Estimates, from a fitted model

For each compound: ML-estimated energy of formation [eV/atom]; ML-estimated Debye temperature [kelvin]; ML-estimated bulk modulus [GPa]
Cs<sub>2</sub>Cu<sub>2</sub>O<sub>3</sub> -1.17 193 34.0
NaH2Li -0.35 630 23.2
NiS<sub>3</sub> -0.33 356 49.8
Al<sub>2</sub>Ca<sub>3</sub>Tl<sub>3</sub>Y -0.46 228 46.9
MnGe2Sb2S8 -0.47 234 28.0
Ba2O -1.90 124 15.9
PtZr<sub>2</sub> -0.83 204 144
Pt<sub>3</sub>Si -0.59 253 242
Dy5Mg4Cu18Ru6 -0.16 287 120
Ru<sub>2</sub>Y -0.26 263 174
Ir<sub>2</sub>Se 0.02 260 151
NH4Dy(SO4)2 -1.65 347 43.3
BiCo 0.10 244 107
F<sub>7</sub>MgNiRbZn -2.96 416 73
CCd<sub>2</sub> 0.58 291 94
V2H4SeO10 -1.51 365 34.7
CaO<sub>4</sub>Rb<sub>4</sub> -1.62 219 36.7
CHgN 0.58 132 19.1
O<sub>9</sub>ScV<sub>3</sub> [C2/c] -2.65 370 38.2
Na<sub>0.675</sub>K<sub>0.075</sub>CoO<sub>2</sub> -1.48 412 86
Mn6WO24 -1.14 250 19.9
NiPtO3 [R-3] -0.89 409 200
Ru<sub>0.9</sub>Co<sub>0.1</sub> 0.03 515 301
chromium diarsenide -0.22 431 121